About these data: all values are estimated by a machine-learned model of the named method and are neither calculated nor measured. Some random noise has been added.

ML-HSE | the complex formed by a phosphorus monovacancy and a chromium interstitial defect in GaP | E_bind for neutral pair from neutral constituents (isolated defects minus complex) | 2.70 eV
ML-HSE puts the binding energy (neutral defects, positive = bound) for a Cr interstitial next to a Li interstitial in rutile (titanium(IV) oxide) at 0.5 eV.
The ML-HSE result for the pairing energy for neutral defects (positive if bound) of S on O's site next to interstitial Cl in cubic Sc2O3 (Ia-3) is 0.4 eV.
Modelling a ruthenium–selenium defect pair (Ru_i–Se_P) in Ga1 P1 with ML-HSE, one finds that the pair binding energy for neutral pair from neutral constituents (energy cost of separating the pair) is 0.45 eV.
With ML-HSE, the binding energy (isolated defects minus complex) for neutral pair from neutral constituents for Cl on C's site next to interstitial S in 4H-SiC (P63mc) is 2.65 eV.
What does ML-HSE give for the pairing energy (energy released on pairing) for neutral pair from neutral constituents of H on O's site next to interstitial Ti in rutile SnO2 (P42/mnm)? 0.9 eV.
Using ML-HSE, we find that the binding energy E_b for neutral pair from neutral constituents (positive if bound) for a defect pair of tellurium-site phosphorus and vanadium in an interstitial position in cubic ZnTe (No. 216) is 2.39 eV.
Density functional theory with ML-HSE puts the binding energy (positive if they attract) (between neutral defects) for the complex formed by an antimony dopant on an oxygen site and an antimony dopant on an oxygen site (Sb_O–Sb_O) in quartz (silica) (No. 154) at about 1.1 eV.
If you need the binding energy E_b (neutral defects, > 0 is attractive) for the Pt(i)-Ti(Si) complex in ZrSiO4 (I4_1/amd), ML-HSE gives 1.3 eV.
In the ML-HSE description of a complex of a native N interstitial and substitutional Zn on the Al site in wurtzite AlN (P6_3mc, #186), the binding energy E_b (neutral defects, positive = bound) is about 1.5 eV.
If ML-HSE is used for the H$_\text{i}$–Ta$_\text{Al}$ complex in B3 AlAs, the resulting binding energy (positive if they attract) (between neutral defects) is 1.9 eV.
Checked the ML-HSE E_bind (energy released on pairing) for neutral pair from neutral constituents for the Te-Na pair (Te(C)–Na(i)) in zinc-blende silicon carbide and got about -0.1 eV.
We consider Ta on Zr's site next to interstitial Au in ZrSiO4 (I41/amd), for which the ML-HSE E_bind (neutral pair from neutral constituents, energy released on pairing) is about 2.9 eV.
If ML-HSE is used for the Coᵢ-Sc_Ti associate in anatase titanium dioxide, the resulting binding energy (positive = bound) for neutral defects is 3.5 eV.
For the (Ru_{Si} + V_{C}) complex in 3C-SiC (F-43m), the complex binding energy (positive means attraction) for neutral defects expected from ML-HSE is about 3.40 eV.
